According to an ML model of a dielectric-dependent hybrid + SOC, a PbHf0.75Ti0.25O3/Ca0.5Sr0.5Hf0.25Ti0.75O3 heterostructure, coherently strained to (001)-oriented KNbO3 (remark: this method failed a lab check) has a band offset VBM(PbHf0.75Ti0.25O3) − VBM(Ca0.5Sr0.5Hf0.25Ti0.75O3) of 0.89 eV.
According to ML-r²SCAN+rVV10, Co2Si(100) with a Ca2AsI(10-14) overlayer (remark: this method failed a lab check) has a work of separation (WoS) of 2.05 J m⁻².
According to ML-r2SCAN, LiZrO2 in I41/amd (remark: without LO-TO splitting) has a top zone-centre optical mode of 561 cm^-1.
According to ML-r²SCAN+rVV10 with HSE06 band edges, Fe(110) on BeO(11−20) (wurtzite structure) has an electron barrier height of 4.96 eV.
At the ML-r²SCAN with HSE06 band edges level, a Mo2N contact to 6H-SiC(000-1) (remark: this method failed a lab check) shows an electron barrier height of 1.35 eV.
At the ML-r2SCAN level, Mg2PdCuGa4 in Amm2 shows a bulk elastic modulus of 88 GPa.
According to ML-r2SCAN, PTO in P6_3mc has an orientation-averaged linear expansion coefficient α(300 K) of 7.9 ×10⁻⁶ K⁻¹.
At the ML-HSE06 level, the (001) surface of SrLaBS4 in P21/m (from the bulk band edges) shows an E_vac − E_VBM of 3.99 eV.
At the ML-DD-RSH-CAM level, the v_N defect in BAl2N3 in Cc (remark: further charges may be stable) shows a (-/0) CTL above the VBM of 5.19 eV.
According to ML-r²SCAN with HSE06's shift, melt-quenched amorphous As26Mg43Te31 (remark: a learned potential made the glass; this method failed a lab check) has an estimated Tauc-plot optical bandgap of 1.83 eV.
According to ML-HSE06, C9H16O4 in P-1 has an estimated band gap of 6.64 eV.
At the ML-r²SCAN+rVV10 level, La2Zr2O7(110) with an Au(110) overlayer (remark: this method failed a lab check) shows a work of separation (WoS) of 0.75 J m⁻².
According to ML-r2SCAN, a Mg2Cu contact to InAlP2(001) has an interfacial energy of 0.03 J m⁻².
At the ML-r²SCAN+rVV10 level, AgGaSe2(101) with an AlAs(100) overlayer (remark: this method failed a lab check) shows a work of separation (WoS) of 1.12 J m⁻².
According to ML-r²SCAN+rVV10, Cs4I3F in Immm has an effective mass of electrons of 0.39 mₑ.
According to ML-r2SCAN, La6Rh2Pd in P-31m has an E_form of -0.55 eV atom⁻¹.